Machine-learning estimates, not calculations

formula	space group	system	theory	migration barrier [eV]
silicon (Si)	-	diffusion of Si-site Ga via Si vacancies, charge state +1	estimated HSE06	1.59
Y3Al5O12	Ia-3d	Se migration by the interstitial mechanism, garnet, charge +4	estimated r²SCAN	1.63
θ-alumina	C2/m, #12	C diffusing interstitially, charge state +2	surrogate r²SCAN	1.12
zinc oxide (ZnO)	-	Mo diffusing interstitially, charge state +6	ML-estimated HSE06	1.69